Within ML-r²SCAN+rVV10 with HSE06 band edges, P212121 GeF2(011) on C2/m Y2Si2O7(010) is found to have a valence offset (film less substrate) of 0.97 eV. Within ML-r²SCAN+rVV10 with HSE06 band edges, the cubic CdF₂(110)/SnSe(100) (Pnma) heterojunction is found to have a valence offset (film less substrate) of -4.31 eV. Within ML-r²SCAN+rVV10 with HSE06 band edges, the monoclinic As₂Te₃(201)/trirutile-type MgTa₂O₆(100) heterojunction is found to have a valence offset (film less substrate) of 3.59 eV. the trigonal AgScSe₂(10-14)/monoclinic Nb₂O₅(001) heterojunction was studied in ML-r²SCAN+rVV10 with HSE06 band edges, where its valence offset (film less substrate) equals 3.64 eV. Within ML-r²SCAN+rVV10 with HSE06 band edges, Fm-3m K2PtCl6(100) on F-43m InP(100), fit 2 is found to have a valence offset (film less substrate) of -2.16 eV. Within ML-r²SCAN+rVV10 with HSE06 band edges, F-43m InP(100) on P21/c Pb2O3(10-2) is found to have a valence offset (film less substrate) of 0.95 eV. the trigonal MgBr₂(0001)/cubic BaSnO₃(110) heterojunction, fit 3 was studied in ML-r²SCAN+rVV10 with HSE06 band edges, where its valence offset (film less substrate) equals -0.26 eV. the triclinic Bi₄O₇(010)/hexagonal WSe₂(0001) heterojunction was studied in ML-r²SCAN+rVV10 with HSE06 band edges, where its valence offset (film less substrate) equals -0.09 eV. the cubic C(110)/kesterite-type Cu₂ZnSnS₄(001) heterojunction, fit 2 was studied in ML-r²SCAN+rVV10 with HSE06 band edges, where its valence offset (film less substrate) equals -0.95 eV. Within ML-r²SCAN+rVV10 with HSE06 band edges, the cubic ZnAl₂O₄(110)/orthorhombic Sr₂Sn(001) heterojunction is found to have a valence offset (film less substrate) of -4.46 eV. Immm Sr2PdO3(001) on Cmcm BaZnOS(001) was studied in ML-r²SCAN+rVV10 with HSE06 band edges, where its valence offset (film less substrate) equals -0.18 eV. Within ML-r²SCAN+rVV10 with HSE06 band edges, the trigonal BaMg₂Bi₂(10-11)/α-SrTa₂O₆(100) heterojunction is found to have a valence offset (film less substrate) of 5.11 eV. Pnma Ca2GeO4(010) on I41/amd SrCu2O2(100) was studied in ML-r²SCAN+rVV10 with HSE06 band edges, where its valence offset (film less substrate) equals -2.37 eV. the orthorhombic CsO(010)/cubic BaO(100) heterojunction was studied in ML-r²SCAN+rVV10 with HSE06 band edges, where its valence offset (film less substrate) equals 0.46 eV. the orthorhombic BaB₂Se₆(001)/tetragonal SnO₂(100) heterojunction was studied in ML-r²SCAN+rVV10 with HSE06 band edges, where its valence offset (film less substrate) equals 2.71 eV. the hexagonal InGaO₃(11-20)/cubic Mg₃NF₃(100) heterojunction was studied in ML-r²SCAN+rVV10 with HSE06 band edges, where its valence offset (film less substrate) equals -0.74 eV.